Machine-learning estimates, not calculations

Fm-3m InTe(111) on Fd-3m LaNi2(111) was studied in ML-predicted r²SCAN+rVV10, where its work of separation equals 2.1 J/m2. Cmcm VB(010) on Amm2 La4O4Se3(100) was studied in ML-predicted r²SCAN+rVV10 (remark: this method failed a lab check: work of separation), where its work of separation equals 1.7 J/m2. Within ML-predicted r²SCAN+rVV10, a P6$_{3}$/mmc magnesium (0001)/Pm-3m cesium lead chloride (100) stack (remark: this method failed a lab check: work of separation) is found to have a work of separation of 0.4 J/m2. a R-3m barium orthovanadate (01-12)/I-42d zinc germanium arsenide (110) stack was studied in ML-predicted r²SCAN+rVV10, where its work of separation equals 0.7 J/m2. Fm-3m Co2FeSi(111) on Pm-3m YAg(111) was studied in ML-predicted r²SCAN+rVV10, where its work of separation equals 3.9 J/m2. Mg(0001) on Ta-ended Ta2AlC(0001) (211 MAX structure) was studied in ML-predicted r²SCAN+rVV10 (remark: this method has passed no lab check, and failed one on pairs that react), where its work of separation equals 3.1 J/m2. Within ML-predicted r²SCAN+rVV10, P63/mmc Ti3Al(10-10) on C2/c SrAl4O7(100) (remark: this method failed a lab check: work of separation) is found to have a work of separation of 2.1 J/m2. a Pm-3m PaIr$_{3}$ (100)/P4/nmm lanthanum fluorosulfide (101) stack was studied in ML-predicted r²SCAN+rVV10 (remark: this method failed a lab check: work of separation), where its work of separation equals 2.1 J/m2. Within ML-predicted r²SCAN+rVV10, an I4/mmm molybdenum disilicide (101)/Fm-3m lead (111) stack is found to have a work of separation of 1.6 J/m2. Within ML-predicted r²SCAN+rVV10, a Cmcm thallium iodide (010)/P4$_{1}$2$_{1}$2 tellurium dioxide (100) stack is found to have a work of separation of 0.4 J/m2. an Im-3m niobium (110)/P2$_{1}$/c lanthanum disilicate (011) stack was studied in ML-predicted r²SCAN+rVV10 (remark: this method failed a lab check: work of separation), where its work of separation equals 1.3 J/m2. a P6/mmm hafnium diboride (10-11)/Fddd RuAl$_{2}$ (001) stack was studied in ML-predicted r²SCAN+rVV10 (remark: this method failed a lab check: work of separation), where its work of separation equals 3.2 J/m2. Within ML-predicted r²SCAN+rVV10, a Pm-3m LaMg (110)/P6$_{3}$/mmc tungsten disulfide (0001) stack (remark: this method failed a lab check: work of separation) is found to have a work of separation of 1.1 J/m2. P6/mmm AlB2(10-11) on P2/c ZnWO4(110) was studied in ML-predicted r²SCAN+rVV10 (remark: this method failed a lab check: work of separation), where its work of separation equals 1.4 J/m2. a Fm-3m iridium (111)/I4/mcm Mo$_{5}$Ge$_{3}$ (110) stack was studied in ML-predicted r²SCAN+rVV10, where its work of separation equals 4.7 J/m2. F-43m ZrCoBi(110) on P4/nmm BaZrN2(001) was studied in ML-predicted r²SCAN+rVV10, where its work of separation equals 1.2 J/m2. an I4/mcm Zr$_{2}$Ni (110)/P6$_{3}$/mmc Pt$_{2}$Si$_{3}$ (0001) stack was studied in ML-predicted r²SCAN+rVV10, where its work of separation equals 4 J/m2. a P4/mmm titanium aluminide (101)/R-3 zinc metagermanate (0001) stack was studied in ML-predicted r²SCAN+rVV10 (remark: this method failed a lab check: work of separation), where its work of separation equals 1.7 J/m2. an I4/mcm Zr$_{2}$Ni (211)/I4$_{1}$md niobium phosphide (001) stack was studied in ML-predicted r²SCAN+rVV10, where its work of separation equals 4 J/m2. P-3m1 Sc2C(0001) on Fm-3m InTe(110) was studied in ML-predicted r²SCAN+rVV10, where its work of separation equals 2.3 J/m2. Within ML-predicted r²SCAN+rVV10, a P6$_{3}$/mmc holmium (10-10)/Fm-3m barium magnesium tungstate (100) stack (remark: this method failed a lab check: work of separation) is found to have a work of separation of 3 J/m2. Within ML-predicted r²SCAN+rVV10, Pd(111) on SiO2(110) (rutile structure) (remark: this method failed a lab check: a work of adhesion's change between two substrates) is found to have a work of separation of 0.9 J/m2. the MoN-terminated molybdenum mononitride (11−20) (δ-MoN type)–strontium (001) interface was studied in ML-predicted r²SCAN+rVV10 (remark: this method has passed no lab check, and failed one on pairs that react), where its work of separation equals 1.8 J/m2. Pnma Pt3Ge2(100) on P63/mmc Zn(0001) was studied in ML-predicted r²SCAN+rVV10, where its work of separation equals 2.7 J/m2.